Estimates, from a fitted model

# ML-estimated band gap [electronvolts]
Al0.99Hg0.01Sb0.99Te0.01 | 1.63
CsBiSeS | 1.11
Li2Ho2SiSe6 | 2.43
Zn0.4TeHg0.6 | 0.50
YVS2O8 (Aem2) | 2.76
Ca2La2Al2As2O13 | 5.27
Ba4S7 | 2.72
Al0.5Cd0.55Sb0.45Te0.5 | 1.78